Estimates for ideal, clean interfaces

ML-estimated r2SCAN+rVV10 run on NbN(100) (Fm3̄m)/Ni₃C(101̄4) (R3̄c) finished: work of separation = 3.3 J/m²